Calculated results with some random noise added

approximate HSE06 gives diffusing O interstitials carrying total charge 0 in ZnTe [F-43m] (zinc-blende) a long-range migration barrier (in all three dimensions) of 0.96 eV.

approximate r2SCAN predicts that interstitially diffusing Ge with charge 0 in Si3N4 [P63/m] (β-phase) has an energy barrier for diffusion (excluding formation) (along [0 0 1]) of 0.21 eV.

approximate r2SCAN gives vacancy-mediated Co_Ag (V_Ag partner) in Ag [Fm-3m] (fcc) a migration barrier (in all three dimensions) of 0.66 eV.

approximate r2SCAN predicts that Ag_Ir + V_Ir complex in fcc Ir has a diffusion barrier (in all three dimensions) of 2.8 eV.

approximate r2SCAN gives interstitial As atoms in charge state -1 in cubic BN a migration enthalpy (in all three dimensions) of 7 eV.

approximate r2SCAN predicts that C_i carrying total charge +4 in SnO2 (rutile) has a diffusion barrier (along [0 0 1]) of 1.28 eV.

approximate r2SCAN gives K atom at an interstitial site, q = +1 in litharge-type SnO a migration barrier (within the (0 0 1) plane) of 0.37 eV.

approximate r2SCAN predicts that substitutional Ge on the Ga sublattice diffusing with a Ga vacancy in the -2 charge state in β-Ga2O3 has a migration barrier (along [0 1 0]) of 2.59 eV.

approximate r2SCAN predicts that W on the Ti site paired with a Ti vacancy in rock-salt TiN has an activation energy for migration (in all three dimensions) of 4.01 eV.

approximate r2SCAN predicts that Nb_Co–V_Co pair in hcp Co has a rate-limiting migration barrier (in all three dimensions) of 0.92 eV.

approximate HSE06 predicts that La(i)^+3 in Si2N2O [Cmc21] (orthorhombic) has an activation energy for migration (along [0 0 1]) of 1.54 eV.

approximate r2SCAN gives the +3 state of F_N–V_N pair in GaN [P63mc] (wurtzite) (remark: The guest and the vacancy have formal charges of one sign, so they may repel, and be kept together only by the definition) a migration energy (within the (0 0 1) plane) of 3.48 eV.